Estimated by a model fitted to DFT

| crystal | theory | remark | ideal work of separation [J m-2] |
|---|---|---|---|
| lanthanum fluoride selenide (10-12) [P6₃/mmc] covered by LaZn₅ (10-10) [P6/mmm] | ML-estimated r2SCAN+rVV10 | this method failed a lab check: work of separation | 1.7 |